Approximate values from a learned model for known or invented materials (not simulated directly):

formula; space group; case; theory; remark; result
Rh(001) on SnO2(101) (rutile structure); -; -; ML-r2SCAN+rVV10; this method failed a lab check; work of separation W_sep 2.41 J/m²
Ni (001) in contact with Ti-terminated Ti2GaC (0001) (211 MAX structure); -; -; ML-r2SCAN+rVV10; this method failed a lab check; work of separation W_sep 5.56 J/m²
monolayer HfS2 supported on Mg (10-10); -; -; ML-r2SCAN+rVV10; -; work per unit area to rigidly separate the interface 0.83 J/m²
Ir5In; C2/m; (111) surface; ML-r²SCAN; -; specific surface energy 1.98 J/m²
NbMo2O8; Cm, monoclinic; -; ML-r2SCAN+rVV10; -; shear modulus G 30.0 GPa
Ruddlesden–Popper BaLa2In2O7; -; Sr dopant on a Ba site (Sr_Ba), in the growth that favours it most; ML-r2SCAN with HSE06 band edges; further charges may be stable; midgap formation energy 0.26 eV
HfSn3Sb2P2; P3m1; -; ML-r²SCAN; -; plasma energy 3.25 eV
Zr6Te4Pd6Au23; Fm-3m, cubic; -; ML-r2SCAN+rVV10; -; shear modulus G 33.6 GPa
HoInGa22Pd9; C2/m, monoclinic; -; ML-r²SCAN; -; ρ(300 K) 33.7 micro-ohm cm
a-Zr0.7P0.3O1.31N0.56–GaN interface; -; -; ML-r2SCAN with hybrid band edges; "a learned potential made the glass; this method failed a lab check"; CBM of Zr0.7P0.3O1.31N0.56 relative to GaN 1.37 eV
La2TiMnO6; R-3, rhombohedral; -; ML-r2SCAN+U; without LO-TO splitting; maximum zone-center phonon frequency (no LO-TO splitting) 688 cm-1
V10H12O2S4W; P-1, triclinic; -; ML-r2SCAN+rVV10; -; CBM effective mass 5.4 m0
Sc0.71Si0.2Hf0.09O1.645 glass; -; -; ML-r2SCAN with HSE06's shift; "a learned potential made the glass; this method failed a lab check"; estimated optical band gap (Tauc) 5.64 eV
Rb2TeO4; Pnma, orthorhombic; (100) surface; ML-r2SCAN+rVV10; -; specific surface energy 0.40 J/m²
TbAl3(BO3)4; R32; -; ML-HSE06; -; ε_inf 3.01
Si1−xSnx (x = 0.125)/In0.5Al0.375Ga0.125P heterojunction, (001) orientation, at the in-plane lattice constant of AlP0.6875Sb0.3125; -; -; ML-HSE06 with spin–orbit coupling; this method failed a lab check; VBM of Si0.875Sn0.125 relative to In0.5Al0.375Ga0.125P 0.69 eV